# Output of a DFT surrogate (not simulated directly)

## melt-quenched amorphous Sb56S34Si10
ML-r²SCAN+rVV10 results
remark: a learned potential made the glass
mass density (ρ): 4.57 g/cm^3

## HfMgN2 (I41/amd)
ML-r²SCAN, quasi-harmonic to first order results
mean linear thermal expansion coefficient at 300 K from r2SCAN: 8.4 ppm/K